A fitted model's guesses for possibly hypothetical materials (not simulated directly)

Crystal	Space group	Theory	Result
K3GaB4O9	P21/m	ML-DFT (r2SCAN)	high-frequency dielectric constant ε<sub>∞</sub> 2.5
PrCu3Fe4O12	Im-3	ML-r2SCAN+U and HSE06	high-frequency dielectric constant ε<sub>∞</sub> 7.6
C<sub>18</sub>H<sub>15</sub>N<sub>3</sub>O	No. 38	ML-DFT (r2SCAN)	electronic dielectric permittivity ε<sub>el</sub> (r2SCAN meta-GGA) 3.0
Br2 Se1 Sr2	No. 164	ML-DFT (r2SCAN)	electronic dielectric permittivity ε<sub>el</sub> (r2SCAN meta-GGA) 3.5